ML estimates for real and hypothetical materials.

ML-r²SCAN+rVV10 with HSE06 band edges predicts that monolayer ZrNCl on Cd(0001) (remark: this method failed a lab check) has an n-type barrier height of 0.12 eV.
ML-r²SCAN+rVV10 with HSE06 band edges gives 1L MoSSe (S side down)/TiN(100) (remark: this method failed a lab check) an n-type barrier height of 0.14 eV.
ML-r²SCAN+rVV10 with HSE06 band edges predicts that 1L HfSe2/IrTe2 (remark: this method failed a lab check) has an n-type barrier height of 0.30 eV.
ML-r²SCAN+rVV10 with HSE06 band edges predicts that 1L WSe2/RuO2(110) (remark: this method failed a lab check) has an n-type barrier height of 1.63 eV.
ML-r²SCAN+rVV10 with HSE06 band edges gives 1L WSSe (Se side down)/Au(111) (remark: this method failed a lab check) an n-type barrier height of 1.15 eV.
ML-r²SCAN+rVV10 with HSE06 band edges gives 1L PtS2/Cr(100) (remark: this method failed a lab check) an n-type barrier height of 1.89 eV.
ML-r²SCAN+rVV10 with HSE06 band edges gives 1L PtTe2/In(101) (remark: this method failed a lab check) an n-type barrier height of 0.60 eV.
ML-r²SCAN+rVV10 with HSE06 band edges gives 1L InSe/RuAl(110) (remark: this method failed a lab check) an n-type barrier height of 0.84 eV.